According to ML-HSE06 with spin–orbit coupling, In0.9375Ga0.0625As/Hg0.1875Cd0.8125Se on GaSb(110) (remark: this method failed a lab check) has a valence band step from Hg0.1875Cd0.8125Se to In0.9375Ga0.0625As of 0.65 eV.